Approximate values from a learned model (not calculations).

Formula; Space group; System; Method; Remark; Result
Pd₄Ti₃As₄; I4̄2m; -; ML-r2SCAN meta-GGA; -; static dielectric constant 24.2
CuCo₅C₃; P6₃/mcm; -; ML-r2SCAN meta-GGA; -; phonon-limited resistivity at 300 K 51 μΩ cm
ZnCuKGeTe₄(1 0 0) slab; I4̄; -; ML-r2SCAN meta-GGA; -; adsorption energy of NH3 by r2SCAN -0.80 eV
Pt(001)/orthorhombic perovskite-structured LaInO₃(010) interface; -; -; ML-r2SCAN+rVV10 with HSE06 band edges; -; electron barrier 2.39 eV
GaSr₃P₃; Cmce; Pᵢ center; ML-HSE06 hybrid DFT; further charges may be stable; transition level above valence band (+1/0) 0.70 eV
MgCa₄Ba; P4/mmm; -; ML-r2SCAN meta-GGA; -; bulk modulus 16.6 GPa
La3MgZn8; P3m1; -; ML-r2SCAN meta-GGA; -; plasma frequency 2.93 eV
Ni₃ZnU₄Sr₈O₂₄; P1; -; ML-r2SCAN meta-GGA; -; estimated band gap 1.38 eV
Ti₇Sc₂SeN₉; R3̄m; -; ML-r2SCAN meta-GGA; -; estimated band gap 0.00 eV
non-crystalline Te₃₇Se₃₄P₂₉; -; -; ML-r2SCAN with HSE06's shift; "a learned potential made the glass; this method failed a lab check"; estimated Tauc gap 0.90 eV
LiScO2; Pmmn; -; ML-r2SCAN meta-GGA; -; electronic permittivity by r2SCAN 3.90
junction between LaY₀.₅Al₀.₅O₃ and SrZrO₃ (substrate: Ca₀.₅Pb₀.₅HfO₃(001)); -; -; an ML model of a dielectric-dependent hybrid with spin–orbit coupling; this method failed a lab check; hole barrier from the first layer into the second 0.53 eV